# Predictions of a model fitted to DFT for known or invented materials

[ML-DFT (r2SCAN)] Sc₄MgB₂Hf (P6̄m2, #187): sunlight absorbed by an opaque piece = 45 %
[ML-DFT (r2SCAN)] Zr3TaAl2 (P-3m1): sunlight absorbed by an opaque piece = 45 %
[ML-DFT (r2SCAN)] Al₂CuBa (R3̄m, #166): sunlight absorbed by an opaque piece = 50 %
[ML-DFT (r2SCAN)] Sc6GeAs3Se2 (C2/m): sunlight absorbed by an opaque piece = 60 %
[ML-DFT (r2SCAN)] Fe₃Mg (I4/mmm, #139): sunlight absorbed by an opaque piece = 37 %
[ML-DFT (r2SCAN)] In₂Ga₄AgLa (R3̄m, #166): sunlight absorbed by an opaque piece = 30 %
[ML-DFT (r2SCAN)] Co₆CBi (R3̄m, #166): sunlight absorbed by an opaque piece = 41 %
[ML-DFT (r2SCAN)] DyMgAg (P-62m): sunlight absorbed by an opaque piece = 33 %